Surrogate-model predictions

{"formula": "monoclinic HfO2", "case": "Na_Hf-Se_O pair", "xc": "ML-predicted HSE06", "remark": "shallow levels aren't counted", "transition level below conduction band (+3/+1) [eV]": 4.17}
{"formula": "alpha-Al2O3", "sg": "R-3c", "case": "zinc substituting for aluminum beside substitutional tantalum on the aluminum sublattice", "xc": "surrogate HSE06", "remark": "shallow levels aren't counted", "transition level above valence band (-2/-3) [eV]": 7.83}
{"formula": "4H-SiC", "case": "Pd_C substitutional defect adjacent to Sc substituting for Si", "xc": "ML-estimated HSE06", "remark": "shallow levels aren't counted", "energy of the +3/+2 transition above the valence band top [eV]": 0.27}